Estimated by a model fitted to DFT

At the surrogate r2SCAN+rVV10 level, HoAs (100) [Fm3̄m] on a Mo₃Te₄ (112̄0) [R3̄] substrate shows a work of separation of 0.62 J/m².
At the surrogate r2SCAN+rVV10 level, ErMg (110) [Pm3̄m] on a Sr₂SnS₄ (100) [Ama2] substrate (remark: this method failed a lab check: work of separation) shows a work of separation of 1.71 J/m².
According to surrogate r2SCAN+rVV10, Ta₂GaC (0001) [P6₃/mmc] on a BaTiO₃ (110) [P4mm] substrate (remark: this method failed a lab check: work of separation) has a work of separation of 2.25 J/m².
At the surrogate r2SCAN+rVV10 level, W (100) [Pm3̄n] on a MgCu₂ (100) [Fd3̄m] substrate shows a work of separation of 4.48 J/m².
At the surrogate r2SCAN+rVV10 level, Ti₈C₅ (011̄2) [R3̄m] on a Ni₃Se₂ (101̄1) [R32] substrate shows a work of separation of 2.5 J/m².
According to surrogate r2SCAN+rVV10, PrScO₃ (001) [Pnma] on a BP (110) [F4̄3m] substrate has a work of separation of 1.7 J/m².
At the surrogate r2SCAN+rVV10 level, PtGe₂ (110) [Pnnm] on a PdAs₂ (110) [Pa3̄] substrate shows a work of separation of 1.93 J/m².
According to surrogate r2SCAN+rVV10, Pm-3m TiRu(100) on F-43m ScNiBi(110) (remark: this method failed a lab check: work of separation) has a work of separation of 3.08 J/m².
At the surrogate r2SCAN+rVV10 level, YB₂ (112̄0) [P6/mmm] on an InSb (110) [F4̄3m] substrate (remark: this method failed a lab check: work of separation) shows a work of separation of 1.52 J/m².
According to surrogate r2SCAN+rVV10, Pnma Ca2GeO4(100) on P63mc BeO(10-10) has a work of separation of 0.83 J/m².
At the surrogate r2SCAN+rVV10 level, Zr₅Te₄ (110) [I4/m] on a ZrTe₃ (001) [P2₁/m] substrate shows a work of separation of 0.78 J/m².
According to surrogate r2SCAN+rVV10, Ir (111) [Fm3̄m] on an AlP (110) [F4̄3m] substrate (remark: this method failed a lab check: work of separation) has a work of separation of 3.21 J/m².